Compound	Space group	Theory	Remark	Result
amorphous SiO2/HfO2 with an oxide layer of 75% Cs and 25% Sr	-	ML-r2SCAN	a learned potential made the glass; this method failed a lab check; the HfO2 is largely crystalline	threshold shift -2.056 V
Be6BC2	Immm	ML-r2SCAN	-	plasma frequency 4.67 eV
Zn2Sn2AsP3	P2221	ML-r2SCAN	-	electronic permittivity 11.3
Ca3Ta4O12F2	R-3m	ML-r2SCAN	-	electronic permittivity 4.12
P21/c Ba2Bi2O5(100) on R-3m LaCuO2(01-12)	-	ML-r2SCAN+rVV10 with HSE06 band edges	-	valence offset (film less substrate) -0.21 eV
β-(Al0.25Ga0.75)2O3–β-Al0.5In0.5GaO3 heterointerface, strained to β-In0.25Ga1.75O3 (010)	-	an ML model of a dielectric-dependent hybrid + SOC	this method failed a lab check	electron barrier from the first layer into the second -0.48 eV
CdAl4ON4	R3m	ML-HSE06+D3	-	estimated band gap 3.36 eV
Cs4TeS	P4/mmm	ML-r2SCAN+rVV10	-	estimated band gap 2.06 eV